# Learned estimates of DFT results for possibly hypothetical materials

formula  symmetry  method  ideal solar cell efficiency η (thickness L = 0.5 μm, direct absorption) [%]
InGeO3  P-31m  ML-r2SCAN+rVV10 shifted to the HSE06 gap  2.6
Rh8H20I4N2Pb  P21/c  ML-r2SCAN shifted to the HSE06 gap + spin-orbit coupling  21.8
Na3LiPo2O6  C2/m  ML-r2SCAN shifted to the HSE06 gap  1.3
RbNa2VO4  I-42m  ML-r2SCAN shifted to the HSE06 gap  0.0
Na2BiSiS4  I-4  ML-r2SCAN shifted to the HSE06 gap  13.2
Cu5Al5GeO12  P2/m  ML-r2SCAN+U shifted to the HSE06 gap  1.1
rubidium gallium sulfide RbGa3S5  P2_1/c  ML-r2SCAN+rVV10 shifted to the HSE06 gap  0.2
K3HoSi3O9  Pmn2_1  ML-r2SCAN shifted to the HSE06 gap  0.0
C26H18F2N2Au  P-1  ML-r2SCAN+rVV10 shifted to the HSE06 gap  10.7
Ba2HCl2F  P-4m2  ML-r2SCAN+rVV10 shifted to the HSE06 gap  0.1
silver tellurite  C2/m  ML-r2SCAN shifted to the HSE06 gap  1.9
In5BrCl4  I4/m  ML-r2SCAN+rVV10 shifted to the HSE06 gap  24.9
Gd3O3S  P2_12_12  ML-r2SCAN shifted to the HSE06 gap  24.3
C13H11Cl2O2Sb  I-4  ML-r2SCAN+rVV10 shifted to the HSE06 gap  0.0
SrW2O4(AsO4)2  P2_1/c  ML-r2SCAN shifted to the HSE06 gap  0.0
rubidium scandium oxide RbScO2  I-42d  ML-r2SCAN shifted to the HSE06 gap  0.0
Na6Li4AsBrO8  C2/c  ML-r2SCAN shifted to the HSE06 gap  0.0
lithium thallium manganese bromide LiTlMnBr4  P2_1/m  ML-r2SCAN+U+rVV10 shifted to the HSE06 gap  0.0
strontium gallium selenide Sr3Ga4Se9  P-1  ML-r2SCAN shifted to the HSE06 gap  5.1
BaCa4Sn2Te5O7  C2  ML-r2SCAN shifted to the HSE06 gap  19.0
RbSc(AsO4)H  P1  ML-r2SCAN shifted to the HSE06 gap  0.0
C10H18Br2Te6  P21  ML-r2SCAN+rVV10 shifted to the HSE06 gap  11.1
Li6AuWS8  P-1  ML-r2SCAN shifted to the HSE06 gap  26.2
SrNi(CN)4  P4_2/mcm  ML-r2SCAN shifted to the HSE06 gap  0.0